glassy titanium-germanium-arsenic (50 at.% Ti, 22 at.% Ge and 28 at.% As) / ML-r2SCAN+rVV10 (remark: a learned potential made the glass) / density 5.41 g/cc
TaSe2 bilayer / ML-r2SCAN+rVV10 (remark: this method failed a lab check) / separation energy per unit area 0.359 J/m^2
LaPd4AuSi (P4/mmm), (103) surface / ML-r²SCAN / work function φ 3.97 eV
orthorhombic Ir3CuO4 (Ccce) / ML-HSE06 / estimated band gap 0.06 eV
Lu5Si3 on AlGaN2(000-1) / ML-r2SCAN with HSE06 band edges (remark: this method failed a lab check) / n-type barrier height 1.56 eV
cubic MgAl3(110) surface (Pm-3n) / ML-r²SCAN / work function φ 3.97 eV
ScAlBe (I4mm), (110) surface / ML-r²SCAN / DFT-r2SCAN adsorption energy of atomic hydrogen -0.80 eV
monoclinic AgRb4IBr2 (P2/m) / ML-r2SCAN+rVV10 / E_f -1.34 eV per atom